Learned estimates of DFT results for materials that may not exist (not first-principles results):

Calculations on Zr8Co2Zn [C2/m] with ML-r2SCAN yield a rms Fermi velocity of 2.1 ×10⁵ m/s.

With ML-r2SCAN, we obtain for TiSi₂₆C₂₇ [F-43m] (calculated at 300 K) an isochoric heat capacity of 2.2 MJ/(m³ K).

Calculations on Os4Ga13 [C2/m] with ML-r2SCAN yield an interband ε2 (1.5 eV) of 10.

Calculations on MnSc₃S₆ [P6₃22] with ML-r2SCAN yield a vibrational free energy (600 K) of -114 meV/atom.

Calculations on PbSnGa₂ [Pm] with ML-r2SCAN+rVV10 yield an elastic constant (C13) of 34 GPa.

With ML-r2SCAN, we obtain for Ta₃CdN₂ [P6₃/mmc] a daylight through a 10 nm film of 18 %.

With ML-r2SCAN, we obtain for AgAu₂Al₂ [C2/m] an elastic constant (C33) of 172 GPa.

With ML-r2SCAN+rVV10, we obtain for Cs₂ZrP₂ [Ibam] a hole density of states mass of 1.0 m_e.

With ML-r2SCAN+U, we obtain for As3CoO7 [Ama2] an electron density of states mass of 1.5 m_e.

With ML-r2SCAN, we obtain for Li₂Zr₃Al₂InGa₂Pt₄ [P1] a size of hydrostatic d of 0.7 pC/N.

With ML-r2SCAN, we obtain for Ti₅Mo₃ [Pmm2] an elastic constant (C33) of 213 GPa.

Calculations on CsSn₂Cl₅ [I4/mcm] with ML-r2SCAN+rVV10 yield an elastic constant (C13) of 7 GPa.

Calculations on Ca₂NiRh₃Sb₄ [P-4m2] with ML-r2SCAN yield an interband ε2 (1.25 eV) of 19.

Calculations on Ga₂BiSbS₆ [Imm2] with ML-r2SCAN with spin–orbit coupling yield a conduction spin splitting of 123 meV.

With ML-r2SCAN shifted to the HSE06 gap, we obtain for RbInMo2O8 [P-3m1] a birefringence at long wavelengths of 0.03.

With ML-r2SCAN+rVV10, we obtain for ZnAlGaTe₃S [P1] a gap slope with pressure of -35 meV/GPa.